A fitted model's guesses for materials that may not exist.

Within ML-r2SCAN+rVV10 with HSE06 band edges, interstitial Cd in ordered Cd0.5Mg0.5Se [I-42d, No. 122] (in the growth environment that most promotes this defect) (remark: further charges may be stable) is found to have a formation energy with Fermi level in mid gap of 1.13 eV.
V2In2O7 [C2, No. 5] was studied in ML-DFT-HSE06, where its electronic permittivity equals 5.14.
Within ML-r2SCAN+U, with HSE06's ε∞, WSm3O7 [Cmcm, No. 63] is found to have a static dielectric constant of 39.9.
Within ML-r2SCAN+rVV10 with HSE06 band edges, Nb(110) bonded to MgWO4(−111) is found to have an electron barrier of 0.71 eV.
AlCo3Ce2 [R-3m, No. 166] was studied in ML-r2SCAN, quasi-harmonic to first order, where its mean linear thermal expansion at 300 K by r2SCAN equals 14.2 10⁻⁶/K.
Im-3m Cr(100) on P-3m1 TiS2(0001) was studied in ML-r2SCAN+rVV10 with HSE06 band edges (remark: this method failed a lab check), where its electron barrier equals 0.28 eV.
Pt3Ge2(001)/PbS(100) was studied in ML-r2SCAN+rVV10 with HSE06 band edges (remark: this method failed a lab check), where its electron barrier equals 0.00 eV.
PtGeSeS2 [C2/m, No. 12] was studied in ML-r2SCAN+rVV10, where its formation energy equals -0.41 eV/atom.
a Ba3SiO5(110)/InSe(0001) (P6_3/mmc) junction, fit 2 was studied in ML-r2SCAN+rVV10 (remark: this method failed a lab check), where its work of separation equals 0.38 J/m².
Within ML-r2SCAN on a learned potential's paths, B vacancy migration in Ni2SrB2 [Cmcm, No. 63] (path: the easiest) is found to have a migration barrier of 2.33 eV.
Within ML-r2SCAN+rVV10, Bi(0001) bonded to α-cristobalite-structured SiO2(001) (remark: this method failed a lab check) is found to have a work of separation of 0.75 J/m².
ZrCeCaPbO6 (001) [P-1, No. 2] was studied in ML-DFT-r2SCAN, where its surface energy equals 0.77 J/m2.
W4Si [P-4m2] was studied in ML-DFT-r2SCAN, where its formation energy equals -0.01 eV/atom.
a-Ge-Ta-Sr-O (cation ratio Ge:Ta:Sr = 45:42:13) was studied in ML-r2SCAN+rVV10 (remark: a learned potential made the glass), where its density equals 5.77 g/cm³.
Within ML-r2SCAN with HSE06 band edges, B at the Si position in SnMg2SiP4 [I-4, No. 82] (remark: further charges may be stable) is found to have a transition level above valence band (0/-1) of 0.36 eV.
the TiZn2/GaN(0001) interface was studied in ML-r2SCAN with HSE06 band edges (remark: this method failed a lab check), where its electron barrier equals 0.33 eV.
Within ML-r2SCAN+rVV10 with HSE06 band edges, a MoSe2(0001)/Ag2BaSnSe4(010) heterostructure is found to have a valence offset (film less substrate) of -0.31 eV.
Within an ML model of a dielectric-dependent hybrid + spin-orbit coupling, SrSnO3/NaSbO3 on AgNb0.75Sb0.25O3(001) (remark: this method failed a lab check) is found to have a hole barrier from the first layer into the second of 0.05 eV.
NbB on α-Ga2O3(0001) was studied in ML-r2SCAN with HSE06 band edges (remark: this method failed a lab check), where its electron barrier equals 0.27 eV.
YAl0.5Sc0.5O3/CaZr0.5Ti0.5O3 on GdScS3(001) was studied in an ML model of a dielectric-dependent hybrid + spin-orbit coupling (remark: this method failed a lab check), where its electron barrier from the first layer into the second equals -2.11 eV.
a CuGaSe2(110)/WS2(0001) heterostructure was studied in ML-r2SCAN+rVV10 with HSE06 band edges, where its valence offset (film less substrate) equals -0.19 eV.
Within ML-r2SCAN with hybrid band edges, amorphous PBO4 on 4H-SiC (remark: a learned potential made the glass; this method failed a lab check) is found to have an electron barrier of 4.54 eV.
Cu2LiPSe4 [Pmn2_1, No. 31] was studied in ML-r2SCAN+rVV10, where its electron effective mass equals 0.61 m_e.
Within ML-r2SCAN with HSE06 band edges, the IrO2/Si(001) interface (remark: this method failed a lab check) is found to have an electron barrier of 0.56 eV.